Machine-learning estimates, not calculations

Calculations on Re(0001) on a RuO2(100) substrate with ML-r2SCAN+rVV10 (remark: this method has passed no lab check, and failed one on pairs that react) yield an interfacial work of separation of 3.71 J/m2.
Calculations on rhombohedral Ga2O3(0001) on an InAs(110) substrate with ML-r2SCAN+rVV10 yield an interfacial work of separation of 0.79 J/m2.
With ML-r2SCAN+rVV10, we obtain for TmAu(110) on a RuB2(110) substrate an interfacial work of separation of 3.2 J/m2.
Calculations on ZrSiS(001) on a Ge(111) substrate with ML-r2SCAN+rVV10 (remark: this method failed a lab check: work of separation) yield an interfacial work of separation of 0.78 J/m2.